ML-r2SCAN+rVV10 gives Rh₃PtSn₂Sb₂ in Pm, no. 6 a Young's modulus (Y) of 160 GPa.
ML-r²SCAN predicts that Co₅PdS₈ in F4̄3m, no. 216 has a Young's modulus (Y) of 111 GPa.